Machine-learning estimates, not calculations

ML-HSE06 run on hafnon, HfSiO4, complex of a single La atom replacing Hf and Be substituting for Si at nearest-neighbour separation (remark: shallow levels aren't counted) finished: transition level above valence band (+1/0) = 0.47 eV
estimated HSE06 run on β-Si3N4, Ta occupying one Si site next to Mg at a site normally held by Si finished: binding energy (positive if they attract) (Mg_Si(0) + Ta_Si(+1) → Mg_Si–Ta_Si(+1)) = 0.69 eV